# Values estimated by a neural network for materials that may not exist (not simulated directly)

Formula & Symmetry & System & Method & Remark & Result \\
\hline
Mo(110) on LaGaO3(120) (orthorhombic perovskite structure) & - & - & ML-r²SCAN+rVV10 & this method failed a lab check & work of separation 2.10 J/m² \\
CdAlSbSe & I212121 & Se on Sb's site & ML-r²SCAN+rVV10 with HSE06 band edges & further charges may be stable & transition level above valence band (+1/0) 1.40 eV \\
SiTiYO$_x$N$_y$ glass (Si:Ti:Y = 72:23:5, O:N = 62:38) & - & - & ML-r2SCAN meta-GGA & a learned potential made the glass & static dielectric constant 9.6 \\
Ra11Sr4MgO16 & I4/mmm & - & ML-r²SCAN0 & - & formation energy -2.57 eV/atom \\
C$_8$H$_{11}$FI$_6$Te$_7$ & Cc, No. 9 & - & ML-r²SCAN+rVV10 & - & hole mass 1.59 m_e \\
Ge$_3$S$_{12}$Sc$_4$ & R3c, No. 161 & - & ML-HSE06 hybrid DFT & - & electronic permittivity 6.10 \\
interface between Zn(0001) and YTaO$_4$(−111) & - & - & ML-r²SCAN+rVV10 with HSE06 band edges & - & electron barrier 1.46 eV \\
Ba3Sc3PaInO6 & Pmm2 & - & ML-r2SCAN meta-GGA & - & formation energy -2.75 eV/atom \\
SrCO3 & Pnma & neutral C vacancy, C-rich & ML-r2SCAN meta-GGA & - & formation energy 7.31 eV \\
LaMg2Pt & Cmcm & - & ML-r2SCAN meta-GGA & - & shear modulus 28.4 GPa \\
Sc2Al3Si2 & C2/m & (010) surface & ML-r2SCAN meta-GGA & - & work function 4.16 eV \\
Al0.1875Ga0.8125Sb/In0.1875Ga0.8125Sb on Al0.4375Ga0.5625Sb(001) & - & - & ML-HSE06 + SOC & this method failed a lab check & electron barrier from the first layer into the second -0.22 eV \\
Y2VO5 & Pnma & - & ML-r2SCAN meta-GGA & - & formation energy -3.48 eV/atom \\
Al$_x$Ga$_{1-x}$Sb (x = 0.125)–AlAs$_{1-x}$Sb$_x$ (x = 0.5) heterointerface grown on GaSb(001) & - & - & ML-HSE06 + SOC & this method failed a lab check & hole barrier from the first layer into the second 0.56 eV \\
CuCrF5 & C2/c & (110) surface & ML-r²SCAN+U & - & ionization potential 7.99 eV \\
Mg$_{0.5}$Si$_{0.27}$Al$_{0.19}$Y$_{0.04}$O$_{1.385}$ glass & - & - & ML-r2SCAN meta-GGA & a learned potential made the glass & formation energy -3.00 eV/atom \\
K2Li2SiO4 & P-1 & - & ML-r2SCAN meta-GGA & - & estimated band gap 5.00 eV \\
crystalline Hf$_3$VC$_4$ in contact with ZrO$_2$, interfacial oxygen 2 nm⁻² & - & - & ML-r2SCAN meta-GGA & a learned potential made the glass & unrelaxed work of separation 4.33 J/m² \\
In$_2$Ga$_2$Al intermetallic & C2/c, No. 15 & Al and Ga on each other's sites, charge: 0 & ML-r2SCAN meta-GGA & - & energy to exchange two nearby atoms 0.00 eV \\
amorphous La79Ti15Zr6 oxide & - & - & ML-r2SCAN meta-GGA & a learned potential made the glass & static dielectric constant 25.7 \\
Sr$_9$Bi$_2$Te$_6$ (strontium bismuth telluride) & C2/m, No. 12 & - & ML-HSE06 hybrid DFT & - & estimated band gap 1.30 eV \\
C$_8$H$_{10}$K$_2$O$_{10}$ & P2$_1$/c, No. 14 & - & ML-HSE06 hybrid DFT & - & estimated band gap 6.31 eV \\
As$_{18}$Cl$_2$H$_{17}$NO$_5$ & P1, No. 1 & - & ML-r²SCAN+rVV10 & - & formation energy -0.37 eV/atom \\
Tl in Pd at 600 K & - & - & ML-r2SCAN meta-GGA & - & free energy of segregation to grain boundaries -0.27 eV \\
Al0.3125Ga0.6875As/In0.25Al0.75P on GaAs0.5625P0.4375(001) & - & - & ML-HSE06 + SOC & this method failed a lab check & hole barrier from the first layer into the second 0.83 eV \\
Ca$_3$Sc$_8$In$_6$Se$_{24}$ (calcium scandium indium selenide) & P4$_2$/mnm, No. 136 & - & ML-r²SCAN+rVV10 & - & bulk modulus 53 GPa \\
La2MgGeO6 & R-3 & (10-14) surface & ML-r2SCAN meta-GGA & - & ionization potential 6.38 eV \\
Zr10Nb4Rh3S26 & R3m & - & ML-r2SCAN meta-GGA & - & plasma frequency 1.17 eV \\
bilayer CaCl2(H2O)2 & - & - & ML-r²SCAN+rVV10 & this method failed a lab check & work of separation 0.410 J/m² \\
LaRhGa$_6$ intermetallic & P4/mmm, No. 123 & (1 1 3) surface & ML-r2SCAN meta-GGA & - & surface energy 1.10 J/m2 \\
SrNdGaO$_4$ (strontium neodymium gallium oxide) & Pnma, No. 62 & substitutional Nb impurity at the Sr site & ML-r²SCAN with HSE06 band edges & further charges may be stable; 4f levels left out & transition level above valence band (0/-1) 4.67 eV \\
In0.125Al0.875As/In0.75Al0.25As0.875P0.125 on InP(001) & - & - & ML-HSE06 + SOC & this method failed a lab check & hole barrier from the first layer into the second -0.21 eV \\